Properties predicted by machine learning for materials that may not exist

compound & symmetry & case & functional & remark & result \\
\hline
interface of β-(Al$_{0.125}$Ga$_{0.875}$)$_2$O$_3$ with β-Al$_{1.25}$In$_{0.25}$Ga$_{0.5}$O$_3$ on β-Al$_{0.5}$Ga$_{1.5}$O$_3$(001) & - & - & an ML model of a dielectric-dependent hybrid+SOC & this method failed a lab check & CBO (β-Al$_{1.25}$In$_{0.25}$Ga$_{0.5}$O$_3$ − β-Al$_{0.25}$Ga$_{1.75}$O$_3$) 0.45 eV \\
interface of SrSnO$_3$ with Ba$_{0.5}$Sr$_{0.5}$TiO$_3$ on PbSnO$_3$(001) & - & - & an ML model of a dielectric-dependent hybrid+SOC & this method failed a lab check & CBO (Ba$_{0.5}$Sr$_{0.5}$TiO$_3$ − SrSnO$_3$) -0.10 eV \\
PbGe3S4 & R3m & - & ML-r²SCAN+rVV10 & - & predicted E$_{gap}$ 0.87 eV \\
MgSiAsP & Cc & substitutional O impurity at the P site (OP) & ML-r²SCAN with HSE06 band edges & further charges may be stable & (0/+) level relative to the valence band maximum 1.01 eV \\
NbAgLi$_2$S$_4$ (013) surface & Fddd & - & ML-r²SCAN & - & surface energy per unit area 0.26 J m⁻² \\
Ca2Rh2Al & C2/c & Ca migration by the interstitial mechanism, path: the easiest & ML-r²SCAN on a learned potential's paths & - & migration energy 0.28 eV \\
Ag$_3$Pt/a-HfO$_2$ interface, interfacial oxygen 2 nm⁻² & - & - & ML-r²SCAN & a learned potential made the glass; this method failed a lab check & Φ$_m$,eff 5.22 eV \\
Rb$_2$NaGe$_3$Mo & R3m & - & ML-HSE & - & predicted E$_{gap}$ 0.24 eV \\